A fitted model's guesses for possibly hypothetical materials

ML-r2SCAN on a learned potential's paths run on ZnSnP2 [I-42d], Zn migration by the interstitial mechanism, charge: 2, path: the easiest finished: migration energy ΔE_m = 0.56 eV
ML-LDA run on hexagonal TiC (11-22) surface [#187] finished: surface formation energy = 2.83 J/m^2
ML-r2SCAN run on cubic Y3MnO (110) surface [#221] finished: work function = 2.88 eV
ML-r2SCAN and r2SCAN+rVV10 run on rhombohedral Sr(OH)2 [#160] finished: high-frequency dielectric constant ε_∞ = 2.61
ML-r2SCAN with HSE06 band edges run on xenotime TbPO4, thulium replacing terbium, growth conditions giving the lowest defect formation energy (remark: further charges may be stable) finished: energy of defect formation with the Fermi level at the gap centre = 0.08 eV
ML-r2SCAN run on orthorhombic TiTe2 [#51] finished: modulus of rigidity (G) = 16.2 GPa
an ML model of a learned potential run on amorphous Ge11As22Te41S26 finished: density = 4.47 g/cm^3
ML-r2SCAN+rVV10 run on monoclinic Ba6SSe5 [#12] finished: conduction-band effective mass = 0.42 m0
ML-r2SCAN run on amorphous SiO2/HfO2 interface modified by an oxide layer of 75 at.% Mg and 25 at.% Y on a cation basis (remark: a learned potential made the glass; this method failed a lab check; the HfO2 is largely crystalline) finished: threshold voltage shift = -0.366 V
an ML model of a dielectric-dependent hybrid+SOC run on BaZr0.25Ge0.75O3/La0.5Bi0.5ScO3 on LSAT(001) (remark: this method failed a lab check) finished: VBO (BaZr0.25Ge0.75O3 relative to La0.5Bi0.5ScO3) = -1.33 eV
ML-HSE06 run on tetragonal MgAl2Se4 [#82] finished: predicted E_gap = 3.73 eV
ML-r2SCAN run on amorphous SiO2/HfO2 interface modified by an oxide layer of 75 at.% Gd and 25 at.% La on a cation basis (remark: a learned potential made the glass; this method failed a lab check; the HfO2 is largely crystalline) finished: threshold voltage shift = -0.506 V
ML-r2SCAN run on rhombohedral K6HfF12 [#148] (remark: without LO-TO splitting) finished: highest optical phonon frequency at Γ = 547 1/cm
ML-r2SCAN run on monoclinic YMgSiO4F [#15] finished: modulus of rigidity (G) = 65 GPa
ML-r2SCAN with HSE06 band edges run on KBaYSi2O7 [P21/c], interstitial H, in the growth that favours it most (remark: further charges may be stable) finished: energy of defect formation with the Fermi level at the gap centre = 1.33 eV
ML-r2SCAN run on PdSi on a BeTe(110) substrate finished: interface energy per unit area = 0.98 J/m^2